{"formula": "BiSnCu", "sg": "P3m1", "xc": "ML-r²SCAN", "free-carrier plasma frequency [eV]": 7.2}
{"formula": "AlLa₆Sb₂", "sg": "P-62m", "xc": "ML-r2SCAN+rVV10", "free-carrier plasma frequency [eV]": 1.6}